Within ML-DFT-HSE06, TiAl4C4 (P3m1, #156) is found to have an estimated E_gap of 0.3 eV.